## NiSe in #131
ML-r²SCAN results
predicted bandgap energy: 0.00 eV

## NbON in #14
ML-r²SCANh results
predicted bandgap energy: 2.74 eV

## Ba14SrIr in #44
ML-r²SCAN results
predicted bandgap energy: 0.00 eV

## Ba4Tm6Ga3Ge5Te4Se16 in #2
ML-r²SCAN results
remark: 4f levels left out
predicted bandgap energy: 0.07 eV

## OsAs2 in #58
ML-r²SCAN results
predicted bandgap energy: 0.75 eV

## LaPtAl2Ga in #107
ML-r²SCAN results
predicted bandgap energy: 0.00 eV

## TbTi6As2Rh5 in P4/nmm
ML-r²SCAN results
remark: 4f levels left out
predicted bandgap energy: 0.00 eV

## Zn4NiO5 in #36
ML-r²SCAN results
predicted bandgap energy: 0.56 eV